Machine-learning estimates, not calculations

surrogate r2SCAN+rVV10 gives SrO(100) (Fm-3m) with a Nb5Te4(110) (I4/m) overlayer (remark: this method failed a lab check: work of separation) a work of separation of 0.4 J m⁻². surrogate r2SCAN+rVV10 predicts that ScPO4(100) with a Tl(0001) overlayer (remark: this method failed a lab check: a work of adhesion's change between two substrates) has a work of separation of 0.45 J m⁻². surrogate r2SCAN+rVV10 predicts that Ga(010) on GaN(11−20) (wurtzite structure) (remark: this method failed its lab check) has a work of separation of 1.64 J m⁻². surrogate r2SCAN+rVV10 predicts that SnF4(001) (I4/mmm) with a HfH2(101) (I4/mmm) overlayer (remark: this method failed a lab check: work of separation) has a work of separation of 2.15 J m⁻². surrogate r2SCAN+rVV10 gives CaCd2As2(0001) (P-3m1) with a Ti2AlN(0001) (P6_3/mmc) overlayer (remark: this method failed a lab check: work of separation) a work of separation of 2.58 J m⁻². surrogate r2SCAN+rVV10 gives Pnma SrNbO3(010) on Pm-3m KMgH3(100) (remark: this method failed a lab check: work of separation) a work of separation of 1.09 J m⁻². surrogate r2SCAN+rVV10 gives KH(100) (Fm-3m) with a TiC(100) (Fm-3m) overlayer (remark: this method failed a lab check: work of separation) a work of separation of 0.42 J m⁻². surrogate r2SCAN+rVV10 predicts that BeTe(110) (F-43m) with a Pt3Te4(0001) (R-3m) overlayer (remark: this method failed a lab check: work of separation) has a work of separation of 0.24 J m⁻². surrogate r2SCAN+rVV10 predicts that Pm-3m NdCd(100) on Fm-3m HoTe(100) has a work of separation of 1.26 J m⁻². surrogate r2SCAN+rVV10 predicts that CaAl4O7(100) (C2/c) with a Pt3Ge(211) (I4/mcm) overlayer (remark: this method failed a lab check: work of separation) has a work of separation of 1.14 J m⁻². surrogate r2SCAN+rVV10 gives C(0001) (P6_3/mmc) with a NbSb2(20-1) (C2/m) overlayer a work of separation of 0.35 J m⁻². surrogate r2SCAN+rVV10 gives Mg2Ge(111) (Fm-3m) with a CoGe2(111) (Cmce) overlayer (remark: this method failed a lab check: work of separation) a work of separation of 1.14 J m⁻². surrogate r2SCAN+rVV10 predicts that R-3m RbPrSe2(0001) on P-3m1 SrZn2As2(0001) has a work of separation of 0.48 J m⁻². surrogate r2SCAN+rVV10 gives Pm-3m VIr3(100) on Pmmn Cu3Al(021) a work of separation of 4.4 J m⁻². surrogate r2SCAN+rVV10 predicts that C2/m TiO(201) on Pnma CsPbBr3(010) (remark: this method failed a lab check: work of separation) has a work of separation of 1.32 J m⁻². surrogate r2SCAN+rVV10 predicts that V2O5(001) (P2_1/m) with a NbTe4(100) (P4/mcc) overlayer (remark: this method failed a lab check: work of separation) has a work of separation of 0.46 J m⁻². surrogate r2SCAN+rVV10 gives PtCoO2(11-20) (R-3m) with an YB2(11-20) (P6/mmm) overlayer a work of separation of 3.03 J m⁻². surrogate r2SCAN+rVV10 predicts that Rb2PbCl6(110) (Fm-3m) with a Nb3Ge(110) (Pm-3n) overlayer (remark: this method failed a lab check: work of separation) has a work of separation of 2.54 J m⁻². surrogate r2SCAN+rVV10 gives P-3m1 TiSe2(0001) on C2/m MgV2O6(10-1) (remark: this method failed a lab check: work of separation) a work of separation of 0.29 J m⁻². surrogate r2SCAN+rVV10 gives Ta4AlC3(0001) (P6_3/mmc) with a NdHg(100) (Pm-3m) overlayer a work of separation of 3.02 J m⁻². surrogate r2SCAN+rVV10 predicts that TlCl(110) (Pm-3m) with a LaTaO4(001) (P2_1/c) overlayer has a work of separation of 0.94 J m⁻². surrogate r2SCAN+rVV10 predicts that P63/mmc Ho(10-10) on Cmce CoGe2(110) has a work of separation of 3.7 J m⁻². surrogate r2SCAN+rVV10 predicts that Fddd TiSi2(001) on Fm-3m CaO(100) (remark: this method failed a lab check: work of separation) has a work of separation of 0.83 J m⁻². surrogate r2SCAN+rVV10 predicts that R3m GeTe(11-20) on P63/mmc Na3As(0001) has a work of separation of 0.77 J m⁻². surrogate r2SCAN+rVV10 predicts that In4Sn3O12(01-1) (P-1) with an AlB2(10-12) (P6/mmm) overlayer (remark: this method failed a lab check: work of separation) has a work of separation of 2.09 J m⁻². surrogate r2SCAN+rVV10 predicts that SrMg2N2(0001) (P-3m1) with a Zn(10-10) (P6_3/mmc) overlayer (remark: this method failed a lab check: work of separation) has a work of separation of 1.08 J m⁻². surrogate r2SCAN+rVV10 gives YB4(001) (P4/mbm) with a Ti6Ge5(010) (Ibam) overlayer a work of separation of 3.28 J m⁻². surrogate r2SCAN+rVV10 gives CaMg2As2(0001) (P-3m1) with a Ti2O(0001) (P-3m1) overlayer (remark: this method failed a lab check: work of separation) a work of separation of 1.68 J m⁻². surrogate r2SCAN+rVV10 predicts that P4/nmm NdOCl(001) on F-43m CdS(110) has a work of separation of 0.4 J m⁻². surrogate r2SCAN+rVV10 predicts that InGaN2(010) (Pmc2_1) [wurtzite (10-10)] with an Al(100) (Fm-3m) overlayer (remark: this method failed a lab check: work of separation) has a work of separation of 2.28 J m⁻². surrogate r2SCAN+rVV10 gives Cu6Sn5(110) (C2/c) with a TiAl(001) (P4/mmm) overlayer a work of separation of 3.83 J m⁻². surrogate r2SCAN+rVV10 gives LuMg(100) (Pm-3m) with a Zr3Te(100) (I-4) overlayer a work of separation of 2.47 J m⁻².